Estimated by a model fitted to DFT

estimated HSE06 run on 3C-SiC, nearest-neighbor pair of B in place of one C atom and Au in place of one Si atom (remark: shallow levels aren't counted) finished: transition level below conduction band (-1/-2) = 0.65 eV
ML-HSE06 run on zinc-blende SiGe, one Ru atom in place of a host Si atom with the Ge monovacancy as its nearest neighbour, an ordered alloy (remark: shallow levels aren't counted) finished: -1/-2 thermodynamic level below the CBM = 0.23 eV
surrogate HSE06 run on HfZrO4 (Pc), In-on-Hf substitution directly beside one O atom in place of a host Hf atom, an ordered alloy (remark: shallow levels aren't counted) finished: transition level below conduction band (-2/-3) = 2.24 eV
ML-HSE06 run on cubic Sc2O3, nearest-neighbor pair of K at a Sc site and Ge at a Sc site (remark: shallow levels aren't counted) finished: transition level below conduction band (+2/+1) = 5.32 eV